Rough figures, taken from calculations and perturbed at random

[approximate HSE06] wurtzite AlN, S on the N sublattice and one N atom in an interstitial position on neighbouring sites (remark: the host may rearrange around S_N–N_i(+2)): binding energy (attraction positive) for S_N(+1) + N_i(+1) → S_N–N_i(+2) = -1.68 eV